# Approximate values from a learned model for materials that may not exist

formula & method & remark & W$_{sep}$ (unrelaxed) [J/m^2] \\
\hline
CdLa on an a-Al$_2$O$_3$ substrate & ML-r²SCAN & a learned potential made the glass & 2.49 \\
MgHf on an a-Al$_2$O$_3$ substrate & ML-r²SCAN & a learned potential made the glass & 1.93 \\